Machine-learning estimates, not calculations

We ran ML-estimated r²SCAN+rVV10 on rhombohedral BaTiO3(11-20) grown on cubic Mg3NF3(100) and found that its work of separation is 0.84 J/m².